{"compound": "Ag3Sn on diamond(110)", "method": "ML-DFT-r2SCAN", "interface energy [J/m²]": 4.49}
{"compound": "film of Ti2AlN on GaN(10-10)", "method": "ML-DFT-r2SCAN", "interface energy [J/m²]": -1.51}
{"compound": "YNi on 3C-SiC(110)", "method": "ML-DFT-r2SCAN", "interface energy [J/m²]": 1.36}
{"compound": "film of ZrNi2Ga on AlSb(001)", "method": "ML-DFT-r2SCAN", "interface energy [J/m²]": 0.43}